Neural-network predictions for possibly hypothetical materials (not first-principles results)

Mg3RuCu2 (space group P21/c) / ML-r2SCAN meta-GGA / modulus of elasticity in shear 40.2 GPa
BaCrNiAs2 (space group I-4m2) / ML-r2SCAN meta-GGA / modulus of elasticity in shear 32.0 GPa
Ba4Zn16GaSn6Ir2 (space group P-3m1) / ML-r2SCAN meta-GGA / modulus of elasticity in shear 25.9 GPa
Sr2InNi30SnO34 (space group P63/mmc) / ML-r2SCAN meta-GGA / modulus of elasticity in shear 83 GPa